# ML estimates

Calculations on Hf₂Cr₃Si (R-3m) with ML-revTPSS yield a formation energy of -0.27 eV per atom.

Calculations on Rb₂GeO₂ (P-1) with ML-r²SCAN yield a static dielectric constant of 7.9.

Calculations on Ba₂GaHP₄O₁₄ (P-1) with ML-r²SCAN yield a mean electron effective mass of 0.53 electron masses.

Calculations on Mn9Al2Si8O24(OH)8 (P-1) with ML-r2SCAN+U yield a mean electron effective mass of 0.48 electron masses.

Calculations on the (11-20) surface of Cd3Te2Se (P3m1) with ML-r2SCAN+rVV10 yield an ionization potential of 5.64 eV.

With ML-r2SCAN+rVV10, we obtain for glassy Si–C–O (15 at.% Si, 40 at.% C and 45 at.% O, 2.002 g/cc) (remark: a learned potential made the glass) a formation energy of -1.35 eV/atom.

With ML-r²SCAN, we obtain for RhO2 on 6H-SiC(0001) an interface energy of -4.77 J/m².

With ML-r²SCAN, we obtain for ScZr3 (Pmmn) an estimated band gap of 0.00 eV.

Calculations on SrTe7Zn5 (Imm2) with ML-r²SCAN yield a shear modulus of 15.8 GPa.

With ML-HSE06 + spin-orbit coupling, we obtain for In0.1875Al0.75Ga0.0625N/Al0.6875Ga0.3125N on AlN(0001) (remark: this method failed a lab check) an electron barrier from the first layer into the second of 0.71 eV.

Calculations on the orthorhombic RbO (001)/trigonal Pr₂O₃ (01-11) interface, lattice match 2 with ML-r2SCAN+rVV10 (remark: this method failed a lab check) yield a work of separation of 0.21 J/m².

Calculations on a (10-10) slab of ZrFeC (P-62m) with ML-r²SCAN yield a work function of 3.42 eV.

Calculations on ordered W₀.₅Mo₀.₅S₄ (P1) with ML-r2SCAN+D4 yield a shear modulus of 15.0 GPa.

With ML-r2SCAN+rVV10, we obtain for glassy Al–Se–S (36 at.% Al, 48 at.% Se and 16 at.% S) (remark: a learned potential made the glass) a formation energy of -0.89 eV/atom.

With ML-r2SCAN with HSE06 band edges, we obtain for the P self-interstitial in ordered Al₀.₂₅In₀.₅Ga₀.₂₅P (Pm) (in the growth that favours it most) (remark: further charges may be stable) a formation energy with Fermi level in mid gap of 2.57 eV.

With ML-r2SCAN with HSE06 band edges, we obtain for Mg vacancy in MgZnScAlS5 (P3m1) (in the growth that favours it most) (remark: further charges may be stable) a formation energy with Fermi level in mid gap of 1.49 eV.